Calculated results with some random noise added

When a vacancy on the Si sublattice with P at a site normally held by Si as its nearest neighbour in diamond cubic Si in Fd-3m is calculated with approximate HSE06, the complex binding energy for total charge +1 is 0.92 eV.
When a C atom occupying an O site paired with a Nb atom occupying a Hf site in m-HfO2 is calculated with approximate HSE06, the -2/-3 thermodynamic level (from VBM) is 5.49 eV.
We ran approximate HSE06 on the Hf_Si-F_i pair in α-quartz SiO2 (remark: Hf_Si–F_i can rearrange into a lower defect; F_i can rearrange into a lower defect) and found that its energy lowering upon pairing, Hf_Si(0) + F_i(-1) → Hf_Si–F_i(-1) is 1.29 eV.
When the 1NN complex of Al occupying one Si site with N at a site normally held by O in zircon, ZrSiO4 is calculated with approximate HSE06 (remark: the host may rearrange around Al_Si–N_O(+2)), the E(+3/+2) − E_VBM is 2.14 eV.
We ran approximate HSE06 on a complex of substitutional C on the Ga site and C on the N sublattice at nearest-neighbour separation in wurtzite GaN and found that its binding energy (attraction positive) for C_Ga(+1) + C_N(-1) → C_Ga–C_N(0) is 1.23 eV.
When Mn migration by the interstitial mechanism in Al2O3 in R-3c (corundum, charge +1) is calculated with approximate HSE06 (remark: At the highest saddle the closed shell isn't the lowest electronic state; If the spin changes on the way, to 4 unpaired electrons, the barrier in r2SCAN could be as low as 2.69 eV; If the spin changes on the way, to 4 unpaired electrons, the barrier in HSE06 could be as low as 2.47 eV; If the spin changes on the way, to 2 unpaired electrons, the barrier in r2SCAN in the smaller cell could be as low as 3.43 eV), the activation energy for migration (within the (0 0 1) plane) is 4.36 eV.
When Ge on the Ga site next to Zn replacing a Ga atom in β-Ga2O3 is calculated with approximate HSE06, the pair binding energy (Ge_Ga(+1) + Zn_Ga(-1) → Ge_Ga–Zn_Ga(0)) is 0.39 eV.
When a H atom at an interstitial site beside an extra, interstitial C atom in 4H-SiC is calculated with approximate HSE06, the binding energy associated with C_i(0) + H_i(-1) → C_i–H_i(-1) is 2.43 eV.
We ran approximate HSE06 on Ta on the Zr sublattice paired with substitutional Ca on the Zr site at nearest-neighbour distance in monoclinic ZrO2 in P21/c (remark: the host may rearrange around Ca_Zr–Ta_Zr(+1); the host may rearrange around Ca_Zr(0)) and found that its binding energy associated with Ca_Zr(0) + Ta_Zr(+1) → Ca_Zr–Ta_Zr(+1) is 0.27 eV.
We ran approximate HSE06 on the Ta-on-Hf substitution directly beside the Hf vacancy in HfZrO4 in Pc (an ordered alloy) (remark: v_Hf can rearrange into a lower defect) and found that its binding energy (attraction positive) for Ta_Hf(+1) + v_Hf(-4) → Ta_Hf–v_Hf(-3) is 1.07 eV.
When F on the O site paired with a O vacancy [+1] in quartz-type GeO2 is calculated with approximate HSE06, the energy barrier for diffusion (excluding formation) (in all three dimensions) is 3.65 eV.
When Br on interstitial sites carrying total charge -1 in ZnTe (zinc-blende) is calculated with approximate r2SCAN, the migration energy (in all three dimensions) is 0.76 eV.
When substitutional Bi on the Ge sublattice paired with a vacancy on the Ge site in diamond-cubic Ge is calculated with approximate HSE06, the pair binding energy at total charge 0 is 1.31 eV.
When Ca on the Y site paired with N substituting for O in bixbyite Y2O3 is calculated with approximate HSE06, the binding energy of the neutral pair is 1.36 eV.
When a vacancy left by a missing O atom in the first coordination shell of F substituting for O in A-type La2O3 is calculated with approximate HSE06, the position of the -2/-3 level above the VBM is 5.27 eV.
We ran approximate r2SCAN on Mn substituting Mo and migrating via a Mo vacancy in Mo in Im-3m (bcc) and found that its migration barrier (in all three dimensions) is 2.47 eV.
When B on Si's site next to C on N's site in β-Si3N4 is calculated with approximate HSE06, the pair binding energy (B_Si(0) + C_N(+1) + h⁺ → B_Si–C_N(+2)) is 1.69 eV.
When the Te-on-As substitution directly beside substitutional In on the Ga site in zinc-blende GaAs is calculated with approximate HSE06, the neutral binding energy is 0 eV.
We ran approximate HSE06 on interstitial H beside F replacing an O atom in rock-salt MgO and found that its energy released by the reaction F_O(+1) + H_i(-1) → F_O–H_i(0) is 2.28 eV.
When a complex of the Al vacancy and a H atom at an interstitial site in wurtzite AlN is calculated with approximate HSE06 (remark: v_Al can rearrange into a lower defect), the binding energy (positive if they attract) (between neutral defects) is 5.56 eV.
When migration of interstitial In in BeO in P63mc (wurtzite, charge +3) is calculated with approximate r2SCAN (remark: In r2SCAN a form with the displaced host atom further from the guest, or the host further rearranged, lies up to 0.2 eV below the lowest compact form), the migration barrier (within the (0 0 1) plane) is 2.13 eV.